Neural-network predictions (not calculations):

## monoclinic strontium indium niobium oxide SrInNbO5 in No. 15
ML-r²SCAN shifted to the HSE06 gap results
Abbe number: 27

## monoclinic C13H15ClF4N2 in No. 9
ML-r²SCAN+rVV10 shifted to the HSE06 gap results
Abbe number: 29

## orthorhombic RaGe6N8 in No. 44
ML-r²SCAN shifted to the HSE06 gap results
Abbe number: 28

## monoclinic bismuth yttrium bromide BiYBr6 in No. 5
ML-r²SCAN shifted to the HSE06 gap + spin-orbit coupling results
Abbe number: 10

## triclinic C6H12ClBrO2 in No. 2
ML-r²SCAN+rVV10 shifted to the HSE06 gap results
Abbe number: 58

## SrYGe4P7 in P63mc
ML-r²SCAN shifted to the HSE06 gap results
Abbe number: 9

## monoclinic Ni3B7O13Br in No. 11
ML-r²SCAN shifted to the HSE06 gap results
Abbe number: 46

## monoclinic sodium yttrium double carbonate in No. 15
ML-r²SCAN shifted to the HSE06 gap results
Abbe number: 60